Estimates from a network trained on simulations for materials that may not exist (not calculations):

| formula | symmetry | system | method | remark | result |
|---|---|---|---|---|---|
| tetragonal Sn$_5$In$_3$ | P4/mmm | - | ML-r2SCAN | - | plasma frequency 8.9 eV |
| junction between β-Al$_{1.25}$In$_{0.5}$Ga$_{0.25}$O$_3$ and β-Al$_{0.25}$In$_{0.25}$Ga$_{1.5}$O$_3$ grown on β-Ga$_2$O$_3$(010) | - | - | an ML model of a dielectric-dependent hybrid+SOC | this method failed a lab check | hole barrier from the first layer into the second -0.2 eV |
| La0.5Bi0.5AlO3/LaScO3 on LaGaO3(001) | - | - | an ML model of a dielectric-dependent hybrid+SOC | this method failed a lab check | hole barrier from the first layer into the second 0.1 eV |
| amorphous Si61N32C7 at 2.445 g/cm³ | - | - | ML-r²SCAN+rVV10 | a learned potential made the glass | formation energy -0.4 eV/atom |
| cubic Y$_2$CaO$_4$ | Fd-3m | neutral O vacancy ($\mathrm{V_{O}}$), in the oxygen-rich limit | ML-r2SCAN | - | defect formation energy 7.1 eV |
| (20-1) monoclinic KSi$_2$Se$_4$ surface | C2/m | - | ML-r2SCAN | - | surface energy 0.1 J/m² |
| melt-quenched amorphous InGePS (atomic ratio In:Ge:P:S = 6:10:69:15) | - | - | ML-r²SCAN with HSE06's shift | a learned potential made the glass; this method failed a lab check | estimated Tauc gap 1.4 eV |
| amorphous Zn72C28 oxide | - | - | ML-r²SCAN+rVV10 | a learned potential made the glass | density 4.9 g/cm³ |
| monoclinic PrAlBeY$_2$O$_7$ | P2$_1$ | - | ML-r2SCAN | - | electronic permittivity by r2SCAN 3.9 |
| P-3m1 Ti$_2$O(0001) contact on Cc Ga$_2$Se$_3$(010) | - | - | ML-r²SCAN+rVV10 with HSE06 band edges | this method failed a lab check | electron barrier 0.7 eV |
| 1L-phosphorene/Ir(100) interface | - | - | ML-r²SCAN+rVV10 with HSE06 band edges | this method failed a lab check | electron barrier 0.3 eV |
| monoclinic HfLi$_{11}$Sb$_5$ | Cm | - | ML-r2SCAN | - | static permittivity 16 |
| melt-quenched amorphous Hf–La–Sc–O (19.8 at.% Hf, 13 at.% La, 3.2 at.% Sc and 64 at.% O) | - | - | ML-r²SCAN+rVV10 | a learned potential made the glass | formation energy -3.8 eV/atom |
| tetragonal Al$_5$Sc$_4$Y | P4/mmm | paired Sc-on-Y and Y-on-Sc antisites, charge: 0 | ML-r2SCAN | - | energy to exchange two nearby atoms 0.1 eV |
| monoclinic Ni$_6$Nb$_6$Ta$_4$Sb$_2$O$_{35}$ | P2$_1$/c | - | ML-PBE0 | without LO-TO splitting | top optical phonon 921 cm⁻¹ |
| largely disordered Zn$_3$Ca deposited on HfO$_2$ | - | - | ML-r2SCAN | a learned potential made the glass | unrelaxed work of separation 2.5 J/m² |
| 1L-HfSe$_2$/Cd(0001) interface | - | - | ML-r²SCAN+rVV10 with HSE06 band edges | this method failed a lab check | electron barrier 0.2 eV |
| tetragonal GaCoN$_2$ | I-42d | - | ML-PBEsol | - | shear modulus 70 GPa |
| a-AlGaGeAs (atomic ratio Al:Ga:Ge:As = 55:12:9:24) | - | - | ML-r2SCAN | a learned potential made the glass | static dielectric constant 16 |
| monoclinic Bi$_6$PtRu | C2/m | - | ML-HSE06 | - | estimated band gap 0.0 eV |
| two-layer Bi$_2$CS$_2$ | - | - | ML-r²SCAN+rVV10 | this method failed a lab check | work of separation 0.33 J/m² |
| melt-quenched amorphous CoFePTe (atomic ratio Co:Fe:P:Te = 46:19:22:13) | - | - | ML-r2SCAN | a learned potential made the glass; the modulus is about 15% above a fully relaxed glass's | Young's modulus 109 GPa |
| melt-quenched amorphous Si–Al–Sr–O–N (19.9 at.% Si, 12.6 at.% Al, 5.7 at.% Sr, 56.2 at.% O and 5.6 at.% N) | - | - | an ML model of a learned potential | - | density 2.9 g/cm³ |
| orthorhombic Sn$_3$NiBa$_2$ | Pbcn | - | ML-r2SCAN | - | plasma frequency 2.1 eV |
| orthorhombic Mg$_3$AsC$_3$ | Cmcm | - | ML-r2SCAN | - | electronic permittivity by r2SCAN 7.8 |
| monoclinic NaSbP$_2$Se$_6$ | P2$_1$ | temperature: 300 | ML-r²SCAN+rVV10 | - | mean lattice thermal conductivity with one isotope of each element at 300 K by the Boltzmann equation in r2SCAN 0.5 W/(m K) |
| monoclinic TiOHBr | C2/m | - | ML-r²SCAN+U+rVV10 | - | mean electron mass 4 electron masses |
| I4$_1$md NbAs(001) contact on P-4m2 InGaSb$_2$(112) [zincblende (110)] | - | - | ML-r²SCAN+rVV10 with HSE06 band edges | this method failed a lab check | electron barrier 0.1 eV |
| tetragonal WIrO$_6$ | P4 | - | ML-r²SCAN+U, with HSE06's ε∞ | - | static permittivity 66 |
| triclinic C$_{12}$H$_{32}$Cl$_2$CuN$_4$O$_8$ | P1 | - | ML-r²SCAN+rVV10 | - | shear modulus 7 GPa |
| langasite-type SnGa$_5$La$_3$O$_{14}$ | - | - | ML-r2SCAN | - | mean electron mass 0.4 electron masses |
| triclinic AgHSO$_3$ | P-1 | - | ML-r2SCAN | - | electronic permittivity 3.2 |